Estimates, from a fitted model

Assume the ML-estimated thermal conductivity of Mg2Si0.97Ga0.03 is 5.9 W/(m K).
Assume the ML-estimated thermal conductivity of SnPbO2 is 3.34 W/(m K).